# Neural-network predictions for materials that may not exist (not calculations)

[ML-GGA-PBEsol] Cu13 P14 Pd2 Pt7 Sr14 (C2/m, No. 12): resistivity ρ at 300 K = 40.2 μΩ-cm
[ML-r²SCAN with HSE06 band edges] RaMn2P2 (I4/mmm), Ra on Mn's site, in the growth that favours it most (remark: further charges may be stable): defect formation energy at mid-gap = 3.40 eV
[ML-r²SCAN+rVV10] Li2Mo4O8F3Cl7 (P-1), (100) surface: valence band maximum below the vacuum level = 8.07 eV
[ML-r²SCAN] In7 O24 Sc7 Y2 (P42/mcm, No. 132), (1 0 0)-oriented surface: valence band maximum below the vacuum level = 5.98 eV
[ML-r²SCAN] a-SiO2/a-HfO2 interface with Tb–Ga oxide interlayer (cation ratio 75:25) (remark: a learned potential made the glass; this method failed a lab check; the HfO2 is largely crystalline): threshold voltage shift = -0.321 V
[ML-r²SCAN+rVV10 with HSE06 band edges] PtSn(10-11) contact on LaOF(001) (remark: this method failed a lab check): electron barrier height = 3.69 eV
[ML-r²SCAN] amorphous Ge57Ga22As21 oxide (remark: a learned potential made the glass): dielectric constant κ (static) = 7.06
[ML-r²SCAN+rVV10 with HSE06 band edges] Cu3Au(111) on MgWO4(010): electron barrier height = 1.06 eV